Surrogate-model predictions

PtCoO2(01-12) deposited on AgInS2(110) / surrogate r²SCAN+rVV10 (remark: this method failed a lab check: work of separation) / work of separation (WoS) 0.94 J/m2
Sr(10-11) deposited on SrHg(110) / surrogate r²SCAN+rVV10 / work of separation (WoS) 0.94 J/m2
ZrSi2(021) deposited on HgIn(01-12) / surrogate r²SCAN+rVV10 / work of separation (WoS) 1.33 J/m2
NbP(103) deposited on KNdS2(10-11) / surrogate r²SCAN+rVV10 (remark: this method failed a lab check: work of separation) / work of separation (WoS) 0.52 J/m2
TlInSe2(110) deposited on SrZnO2(101) / surrogate r²SCAN+rVV10 / work of separation (WoS) 0.75 J/m2
P63/mcm Sc5Ge3(10-10) on Fm-3m TbAs(100) / surrogate r²SCAN+rVV10 / work of separation (WoS) 1.91 J/m2
Pt(111) on Ti2N(101) (anti-rutile structure) / surrogate r²SCAN+rVV10 (remark: this method has passed no lab check, and failed one on pairs that react) / interfacial cleavage energy 4.55 J/m2
Nb2AlC(0001) deposited on RbDyO2(0001) / surrogate r²SCAN+rVV10 (remark: this method failed a lab check: work of separation) / work of separation (WoS) 0.48 J/m2